Surrogate-model predictions

Q: What does estimated HSE06 give for substitutional S on the O site paired with one Cr atom in an interstitial position at nearest-neighbour distance in low quartz (SiO2)?
A: The complex binding energy for total charge +2 is 0.53 eV.

Task: estimate the ML-predicted r2SCAN result for migration of interstitial Ta in La2O3 (space group P-3m1) (hexagonal, charge +5).
Answer: migration barrier 1.71 eV